Machine-learning estimates, not calculations

compound & space group & case & method & remark & result \\
\hline
θ-Al2O3 & C2/m & As on O's site next to interstitial Ni & ML-HSE06 & shallow levels aren't counted & acceptor level (0/1−) below E_c 2.17 eV \\
beta-Ga2O3 & - & lutetium–molybdenum complex (Lu_{Ga}–Mo_{Ga}) & ML-estimated HSE06 & shallow levels aren't counted & triple donor level (3+/2+) below E_c 2.84 eV \\
zinc-blende GaAs & F-43m & Ta on Ga's site next to interstitial K & ML-estimated HSE06 & shallow levels aren't counted & triple donor level (3+/2+) below E_c 1.05 eV \\
diamond (C) & - & beryllium–beryllium complex (Be_{C}–Be_{C}) & surrogate HSE06 & shallow levels aren't counted & double acceptor level (1−/2−) below E_c 2.08 eV \\
alpha-quartz SiO2 & P3221, No. 154 & potassium–vacancy complex (K_{Si}–Vac_{Si}) & ML-predicted HSE06 & shallow levels aren't counted & transition level (4−/5−) below E_c 1.29 eV \\
HfZrO4 & Pc & Be on Hf's site next to Ti on Hf's site, an ordered alloy & ML-estimated HSE06 & shallow levels aren't counted & triple acceptor level (2−/3−) below E_c 1.47 eV \\
zinc-blende ZnS & - & phosphorus–tin complex (P_{Zn}–Sn_{Zn}) & ML-predicted HSE06 & shallow levels aren't counted & transition level (1+/1−) below E_c 0.99 eV \\
wurtzite AlN & P63mc, No. 186 & gallium–lanthanum complex (Ga_{Al}–La_{Al}) & surrogate HSE06 & shallow levels aren't counted & donor ionization energy (1+/0) 5.03 eV \\
alpha-GaN & - & titanium–potassium complex (Ti_{Ga}–K_{i}) & estimated HSE06 & shallow levels aren't counted & double donor level (2+/1+) below E_c 0.89 eV \\
2H-WSe2 & - & rhenium–zirconium complex (Re_{W}–Zr_{W}) & ML-HSE06 & shallow levels aren't counted & acceptor level (0/1−) below E_c 1.28 eV \\
ferroelectric orthorhombic HfO2 & - & fluorine–lanthanum complex (F_{O}–La_{Hf}) & surrogate HSE06 & shallow levels aren't counted & transition level (0/2−) below E_c 0.59 eV \\
cubic BAs & F-43m, No. 216 & tantalum–titanium complex (Ta_{B}–Ti_{B}) & surrogate HSE06 & shallow levels aren't counted & triple donor level (3+/2+) below E_c 1.67 eV \\
orthorhombic Si2N2O & Cmc21, No. 36 & tantalum–sodium complex (Ta_{Si}–Na_{i}) & ML-predicted HSE06 & shallow levels aren't counted & donor ionization energy (1+/0) 2.93 eV \\
B4 ZnO & - & lithium–molybdenum complex (Li_{Zn}–Mo_{Zn}) & estimated HSE06 & shallow levels aren't counted & donor ionization energy (1+/0) 0.19 eV \\
zinc-blende CdTe & - & silver–sodium complex (Ag_{Cd}–Na_{Cd}) & ML-estimated HSE06 & shallow levels aren't counted & acceptor level (0/1−) below E_c 1.42 eV \\
CuAu-type InGaAs2 & - & carbon–tungsten complex (C_{In}–W_{In}), compositionally ordered alloy & ML-estimated HSE06 & shallow levels aren't counted & double donor level (2+/1+) below E_c 0.06 eV \\